Calculated results with some random noise added

{"compound": "Si3N4", "space_group": "P63/m", "system": "arsenic migration by the vacancy mechanism, β-phase, on N's site, paired with a vacancy of N, charge +1", "method": "approximate r2SCAN", "long-range migration barrier (along [0 0 1]) [eV]": 5.22}
{"compound": "diamond cubic Si", "space_group": "Fd-3m", "system": "first-neighbour pair formed by Se on the Si sublattice and one Se atom in place of a host Si atom", "method": "approximate HSE06", "binding energy with pair and constituents neutral [eV]": 1.74}
{"compound": "SiGe", "space_group": "F-43m", "system": "interstitial Sn atoms carrying total charge 0, ordered zinc-blende", "method": "approximate r2SCAN", "hopping barrier for long-range diffusion (in all three dimensions) [eV]": 1.57}
{"compound": "4H-SiC", "system": "nearest-neighbor pair of a F_i interstitial and a C interstitial", "method": "approximate HSE06", "transition level above valence band (-1/-2) [eV]": 2.68}
{"compound": "h-BN", "space_group": "P63/mmc", "system": "Si in place of one B atom paired with the B vacancy", "method": "approximate HSE06", "remark": "Si_B–v_B(-3) may not be converged", "thermodynamic -2/-3 level above the valence band [eV]": 5.69}
{"compound": "quartz-type GeO2", "system": "Al at a site normally held by Ge adjacent to a single Si atom replacing Ge", "method": "approximate HSE06", "charge-neutral pair binding energy [eV]": -0.28}
{"compound": "Hf0.5Zr0.5O2 in hafnia's polar orthorhombic form, with Hf and Zr in alternate (001) planes", "system": "magnesium at a hafnium site paired with substitutional magnesium on the hafnium sublattice", "method": "approximate HSE06", "remark": "the host may rearrange around Mg_Hf–Mg_Hf(0); the host may rearrange around Mg_Hf(0)", "binding energy associated with Mg_Hf(0) + Mg_Hf(0) → Mg_Hf–Mg_Hf(0) [eV]": 2.03}
{"compound": "fluorite CaF2", "system": "O_F-F_i pair", "method": "approximate HSE06", "remark": "O_F–F_i(+2) has rearranged away from the named sites; the host may rearrange around O_F(+2)", "binding energy for O_F(+2) + F_i(0) → O_F–F_i(+2) [eV]": 1.63}
{"compound": "cuprite Cu2O", "system": "substitutional Cl on the O site as a nearest neighbour of Na occupying one Cu site", "method": "approximate HSE06", "binding energy (positive if they attract) (Fermi level at the valence band's top) [eV]": 0.04}
{"compound": "alpha-Al2O3", "space_group": "R-3c", "system": "Zn on Al's site next to Zr on Al's site", "method": "approximate HSE06", "pair binding energy (Zn_Al(-1) + Zr_Al(+1) → Zn_Al–Zr_Al(0)) [eV]": 1.12}
{"compound": "β-Ga2O3", "system": "nearest-neighbour configuration of interstitial H and Ge substituting for Ga", "method": "approximate HSE06", "binding energy (positive if they attract) (Fermi level at the host's own trapped hole's level) [eV]": -0.32}
{"compound": "α-quartz SiO2", "system": "Hf at a Si site next to substitutional P on the Si sublattice", "method": "approximate HSE06", "remark": "Hf_Si–P_Si(-1) has rearranged away from the named sites; the host may rearrange around Hf_Si–P_Si(-1)", "transition level above valence band (+1/-1) [eV]": 5.55}
{"compound": "monoclinic HfO2", "system": "Mg_Hf substitutional defect immediately neighbouring the Sn-on-Hf substitution", "method": "approximate HSE06", "remark": "the host may rearrange around Mg_Hf–Sn_Hf(+1); a lower state of Mg_Hf–Sn_Hf(+1) may be missing; the host may rearrange around Mg_Hf(+1)", "energy lowering upon pairing, Mg_Hf(+1) + Sn_Hf(0) → Mg_Hf–Sn_Hf(+1) [eV]": 0.42}
{"compound": "zinc-blende CdTe", "system": "interstitial Sn atoms with charge +2", "method": "approximate r2SCAN", "rate-limiting migration barrier (in all three dimensions) [eV]": 0.66}
{"compound": "wurtzite ZnO", "system": "Cu on Zn's site next to S on O's site", "method": "approximate HSE06", "remark": "Cu_Zn–S_O(+4) may not be converged; Cu_Zn–S_O can rearrange into a lower defect; the host may rearrange around S_O(+2)", "binding energy at E_F = the valence band's top [eV]": 1.51}
{"compound": "cubic BAs", "space_group": "F-43m", "system": "Si_As-V_As complex", "method": "approximate HSE06", "remark": "Si_As–v_As(0) can rearrange into a lower defect; Si_As–v_As(-1) can rearrange into a lower defect", "transition level above valence band (0/-1) [eV]": 1.72}
{"compound": "zinc-blende GaP", "system": "Cd in place of one Ga atom next to O substituting for P", "method": "approximate HSE06", "Fermi-level-dependent binding energy at the valence band's top [eV]": 1}
{"compound": "rock-salt MgO", "system": "Hf atom at an interstitial site carrying total charge +2, unpaired electrons: 2", "method": "approximate r2SCAN", "remark": "If the spin changes on the way, to 0 unpaired electrons, the barrier in r2SCAN could be as low as 0.82 eV; If the spin changes on the way, to 0 unpaired electrons, the barrier in HSE06 could be as low as 0.78 eV", "long-range migration barrier (in all three dimensions) [eV]": 1.82}
{"compound": "InGaZnO4", "space_group": "P2/m", "system": "1NN complex of the N_O substitutional defect with the In vacancy, an ordered alloy", "method": "approximate HSE06", "remark": "the host may rearrange around v_In(0)", "binding energy of the +1 complex [eV]": 5.36}
{"compound": "zircon-type ZrSiO4", "system": "La on Zr's site next to P on Si's site", "method": "approximate HSE06", "energy released by the reaction La_Zr(-1) + P_Si(-1) → La_Zr–P_Si(-2) [eV]": 0.35}
{"compound": "Si2N2O", "system": "diffusing C interstitials with charge 0, orthorhombic", "method": "approximate HSE06", "remark": "At the highest saddle the closed shell isn't the lowest electronic state", "migration barrier (in all three dimensions) [eV]": 4.06}
{"compound": "w-AlN", "system": "one Ti atom in place of a host Al atom and Be substituting for Al on neighbouring sites", "method": "approximate HSE06", "reaction energy gain for Be_Al(-1) + Ti_Al(0) → Be_Al–Ti_Al(-1) [eV]": 0.07}
{"compound": "zinc-blende AlAs", "space_group": "F-43m", "system": "Si substituting for Al with H at an interstitial site as its nearest neighbour", "method": "approximate HSE06", "ε(+2/0) referenced to the valence band edge [eV]": 0.59}
{"compound": "c-In2O3", "system": "Hf atom occupying an In site paired with a V_In vacancy", "method": "approximate HSE06", "remark": "the host may rearrange around Hf_In–v_In(+1)", "complex binding energy with E_F at mid-gap [eV]": 0.39}